# Predictions of a model fitted to DFT for known or invented materials (not calculations)

When amorphous La52Pb35C13 oxide is calculated with ML-r²SCAN+rVV10 (remark: a learned potential made the glass), the ΔEf is -2.72 eV atom⁻¹.